Machine-learning estimates, not calculations

Q: What does ML-estimated r2SCAN+rVV10 give for the cubic Ca(110)/hexagonal WC(101̄0) interface?
A: The ideal work of separation (W_sep) is 2.79 J/m2.

Q: What does ML-estimated r2SCAN+rVV10 give for the rock-salt NbN(100)/CsCl-type ErMg(100) interface?
A: The ideal work of separation (W_sep) is 2.44 J/m2.

Q: What does ML-estimated r2SCAN+rVV10 give for the orthorhombic YSi(010)/ε-GaSe(0001) interface (remark: this method failed a lab check: work of separation)?
A: The ideal work of separation (W_sep) is 0.84 J/m2.

Task: estimate the ML-estimated r2SCAN+rVV10 result for the cubic RuAl(100)/A15 Nb₃Te(110) interface.
Answer: ideal work of separation (W_sep) 6.32 J/m2